* a-SiO2/a-HfO2 interface with Pm–Lu oxide interlayer (cation ratio 75:25): ML-r²SCAN (remark: a learned potential made the glass; this method failed a lab check; the HfO2 is largely crystalline) threshold voltage shift -0.48 V
* amorphous SiO2/HfO2 with an oxide layer of 50% Pm and 50% Na, at 10.9×10¹⁴ cations/cm²: ML-r²SCAN (remark: a learned potential made the glass; this method failed a lab check; the HfO2 is largely crystalline) threshold voltage shift -1.14 V
* amorphous SiO2/HfO2 with an oxide layer of 50% Mg and 50% Rb: ML-r²SCAN (remark: a learned potential made the glass; this method failed a lab check; the HfO2 is largely crystalline) threshold voltage shift -1.28 V
* a-SiO2/a-HfO2 interface with Al–Gd oxide interlayer (cation ratio 75:25): ML-r²SCAN (remark: a learned potential made the glass; this method failed a lab check; the HfO2 is largely crystalline) threshold voltage shift -0.05 V
* a-SiO2/a-HfO2 interface with Li–Pb oxide interlayer (cation ratio 75:25): ML-r²SCAN (remark: a learned potential made the glass; this method failed a lab check; the HfO2 is largely crystalline) threshold voltage shift -0.99 V
* a-SiO2/a-HfO2 interface with Al–Zr oxide interlayer (cation ratio 50:50): ML-r²SCAN (remark: a learned potential made the glass; this method failed a lab check; the HfO2 is largely crystalline) threshold voltage shift 0.04 V
* a-SiO2/a-HfO2 interface with Tm–Y oxide interlayer (cation ratio 50:50): ML-r²SCAN (remark: a learned potential made the glass; this method failed a lab check; the HfO2 is largely crystalline) threshold voltage shift -0.32 V
* amorphous SiO2/HfO2 with a dipole layer of Bi oxide (3.6×10¹⁴ cations/cm²): ML-r²SCAN (remark: a learned potential made the glass; this method failed a lab check; the HfO2 is largely crystalline) threshold voltage shift -0.72 V
* a-SiO2/a-HfO2 interface with Rb–P oxide interlayer (cation ratio 75:25): ML-r²SCAN (remark: a learned potential made the glass; this method failed a lab check; the HfO2 is largely crystalline) threshold voltage shift -1.68 V
* a-SiO2/a-HfO2 interface with Pm–Ga oxide interlayer (cation ratio 75:25): ML-r²SCAN (remark: a learned potential made the glass; this method failed a lab check; the HfO2 is largely crystalline) threshold voltage shift -0.44 V
* a-SiO2/a-HfO2 interface with Ho–Sc oxide interlayer (cation ratio 50:50): ML-r²SCAN (remark: a learned potential made the glass; this method failed a lab check; the HfO2 is largely crystalline) threshold voltage shift -0.25 V
* amorphous SiO2/HfO2 with an oxide layer of 50% Ca and 50% Ga: ML-r²SCAN (remark: a learned potential made the glass; this method failed a lab check; the HfO2 is largely crystalline) threshold voltage shift -0.46 V